Task: estimate the ML-DFT (r2SCAN) result for a pair of Sc_Ta and Ta_Sc antisite defects in Pt5 Sc4 Ta1 [P4/mmm] (charge: 0).
Answer: energy cost of swapping two nearby atoms -0.11 eV

Q: What does ML-DFT (r2SCAN) give for a pair of Al_Mn and Mn_Al antisite defects in Al4 Mn1 N5 [I$\bar{4}$] (charge: 0)?
A: The energy cost of swapping two nearby atoms is -0.14 eV.

Task: estimate the ML-DFT (r2SCAN) result for a pair of Cu_Si and Si_Cu antisite defects in Cu2 Ge2 Si1 [P4/mbm] (charge: 0).
Answer: energy cost of swapping two nearby atoms 0.50 eV

Task: estimate the ML-DFT (r2SCAN) result for a pair of In_Ga and Ga_In antisite defects in Ga1 In3 P4 [P$\bar{4}$3m] (charge: 0).
Answer: energy cost of swapping two nearby atoms -0.14 eV

Task: estimate the ML-DFT (r2SCAN) result for a pair of S_O and O_S antisite defects in O3 S1 Zn4 [R3m] (charge: 0).
Answer: energy cost of swapping two nearby atoms 0.05 eV

Task: estimate the ML-DFT (r2SCAN) result for Ti and S on each other's sites in Ti8S3 [C2/m] (charge: 0).
Answer: energy cost of swapping two nearby atoms 2.92 eV

Task: estimate the ML-DFT (r2SCAN) result for the Fe–V exchange defect in B2 Fe1 V2 [P4/mbm] (charge: 0).
Answer: energy cost of swapping two nearby atoms 1.59 eV

Task: estimate the ML-DFT (r2SCAN) result for a pair of Zn_Au and Au_Zn antisite defects in Au3 Ba2 Zn1 [Fmmm] (charge: 0).
Answer: energy cost of swapping two nearby atoms 0.21 eV

Task: estimate the ML-r2SCAN+U result for a pair of Ni_Mo and Mo_Ni antisite defects in F20 Mo3 Ni1 [P$\bar{1}$] (charge: 0).
Answer: energy cost of swapping two nearby atoms 3.57 eV

Task: estimate the ML-DFT (r2SCAN) result for a pair of Fe_Sr and Sr_Fe antisite defects in C1 Fe2 Mg2 N1 Sr2 [Cmcm] (charge: 0).
Answer: energy cost of swapping two nearby atoms 3.94 eV

Task: estimate the ML-DFT (r2SCAN) result for Ge and Fe on each other's sites in Fe3Ge4 [C2/m] (charge: 0).
Answer: energy cost of swapping two nearby atoms 1.67 eV

Task: estimate the ML-DFT (r2SCAN) result for a pair of Co_Sn and Sn_Co antisite defects in Co1 Sn4 [I4$_{1}$/acd] (charge: 0).
Answer: energy cost of swapping two nearby atoms 2.44 eV

Q: What does ML-DFT (r2SCAN) give for a pair of Mg_Pd and Pd_Mg antisite defects in Ca1 Mg5 Pd6 [P2/m] (charge: 0)?
A: The energy cost of swapping two nearby atoms is 0.80 eV.

Task: estimate the ML-DFT (r2SCAN) result for a pair of Pd_Pb and Pb_Pd antisite defects in Pb1 Pd5 Sb1 [I4/mmm] (charge: 0).
Answer: energy cost of swapping two nearby atoms 2.06 eV

Task: estimate the ML-DFT (r2SCAN) result for Al and Pt on each other's sites in Pt8AlGe7 [Pm] (charge: 0).
Answer: energy cost of swapping two nearby atoms 1.62 eV

Task: estimate the ML-DFT (r2SCAN) result for a pair of Co_Fe and Fe_Co antisite defects in Co9 Fe8 Y2 [P6/mmm] (charge: 0).
Answer: energy cost of swapping two nearby atoms 0.04 eV

Q: What does ML-DFT (r2SCAN) give for Fe and Mn on each other's sites in MnFe4B2As [I4/mcm] (charge: 0)?
A: The energy cost of swapping two nearby atoms is 0.05 eV.

Task: estimate the ML-DFT (r2SCAN) result for a pair of Ag_Co and Co_Ag antisite defects in Ag3 Ba6 Co1 [P2$_{1}$/m] (charge: 0).
Answer: energy cost of swapping two nearby atoms -0.04 eV

Q: What does ML-DFT (r2SCAN) give for a pair of Ga_Mo and Mo_Ga antisite defects in Ga6 Mo1 O12 [R$\bar{3}$] (charge: 0)?
A: The energy cost of swapping two nearby atoms is 1.02 eV.

Task: estimate the ML-DFT (r2SCAN) result for a pair of N_O and O_N antisite defects in N7 O1 Si8 [Fm$\bar{3}$m] (charge: 0).
Answer: energy cost of swapping two nearby atoms -0.35 eV

Q: What does ML-DFT (r2SCAN) give for a pair of Mo_Zn and Zn_Mo antisite defects in Mo3 O8 Zn2 [P4$_{3}$32] (charge: 0)?
A: The energy cost of swapping two nearby atoms is 1.74 eV.

Task: estimate the ML-DFT (r2SCAN) result for a pair of Si_Sc and Sc_Si antisite defects in Sc4 Se8 Si1 [I$\bar{4}$m2] (charge: 0).
Answer: energy cost of swapping two nearby atoms 1.64 eV

Q: What does ML-DFT (r2SCAN) give for a pair of W_Cr and Cr_W antisite defects in Cr1 Ir1 Rh1 W1 [Pmmm] (charge: 0)?
A: The energy cost of swapping two nearby atoms is 0.20 eV.

Task: estimate the ML-r2SCAN+U result for a pair of Np_Ce and Ce_Np antisite defects in Ce3 Np1 O8 [R$\bar{3}$m] (charge: 0).
Answer: energy cost of swapping two nearby atoms 0.11 eV

Task: estimate the ML-DFT (r2SCAN) result for a pair of As_Pr and Pr_As antisite defects in praseodymium orthoarsenate [C2/c] (charge: 0).
Answer: energy cost of swapping two nearby atoms 5.09 eV

Task: estimate the ML-DFT (r2SCAN) result for Ge and Pd on each other's sites in SrPdGe [P213] (charge: 0).
Answer: energy cost of swapping two nearby atoms 1.62 eV

Task: estimate the ML-DFT (r2SCAN) result for a pair of Ti_Si and Si_Ti antisite defects in titanium monosilicide [Pnma] (charge: 0).
Answer: energy cost of swapping two nearby atoms 4.57 eV

Q: What does ML-DFT (r2SCAN) give for a pair of Al_Te and Te_Al antisite defects in Al4 As4 Te1 Zn1 [I$\bar{4}$] (charge: 0)?
A: The energy cost of swapping two nearby atoms is 4.52 eV.

Task: estimate the ML-r2SCAN+rVV10 result for B and Na on each other's sites in Rb10Na3Ag2B5As4P6 [P-1] (charge: 0).
Answer: energy cost of swapping two nearby atoms 2.81 eV

Task: estimate the ML-DFT (r2SCAN) result for a pair of Rh_K and K_Rh antisite defects in In5 K1 Rh4 [P4/nmm] (charge: 0).
Answer: energy cost of swapping two nearby atoms 2.75 eV

Q: What does ML-DFT (r2SCAN) give for a pair of Ge_Ni and Ni_Ge antisite defects in Ge12 Ni4 Sr1 [Im$\bar{3}$] (charge: 0)?
A: The energy cost of swapping two nearby atoms is 1.60 eV.

Task: estimate the ML-DFT (r2SCAN) result for Se and Zn on each other's sites in ZnSe2 [Pa-3] (charge: 0).
Answer: energy cost of swapping two nearby atoms 3.04 eV